Approximate values from a learned model for real and hypothetical materials (not simulated directly).

## Zn5Sc4La in P4/mmm
ML-r2SCAN results
elastic constant (C13): 57 GPa

## W6Ta5Ti in Immm
ML-r2SCAN results
elastic constant (C13): 194 GPa

## Os7SeO16 in Immm
ML-r2SCAN results
elastic constant (C13): 163 GPa

## Ba6La2P5 in I4/mmm
ML-r2SCAN results
elastic constant (C13): 19 GPa

## Ga4Au2Sc3 in C2/m
ML-r2SCAN results
elastic constant (C13): 54 GPa

## AgYBaTe2S in Cmcm
ML-r2SCAN+rVV10 results
elastic constant (C13): 28 GPa

## ZnGa2As2 in P4/nmm
ML-r2SCAN+rVV10 results
elastic constant (C13): 33 GPa

## AlCa in Cmcm
ML-r2SCAN results
elastic constant (C13): 24 GPa

## GeAsSe3 in P2_1/m
ML-r2SCAN+rVV10 results
elastic constant (C13): 20 GPa

## ordered Si0.5Sn0.5 in P6_3/mmc
ML-r2SCAN results
elastic constant (C13): 32 GPa

## Zn2CoGa8 in C2/m
ML-r2SCAN results
elastic constant (C13): 52 GPa

## Te2SnAl in I4/mmm
ML-r2SCAN results
elastic constant (C13): 24 GPa

## Ni8Mo in I4/mmm
ML-r2SCAN results
elastic constant (C13): 192 GPa

## Cr2Co3O8 in P6_3mc
ML-r2SCAN+U results
elastic constant (C13): 118 GPa

## CuSc3Si3 in C2/m
ML-r2SCAN results
elastic constant (C13): 52 GPa

## YCoAsO5H in Immm
ML-r2SCAN+U results
elastic constant (C13): 82 GPa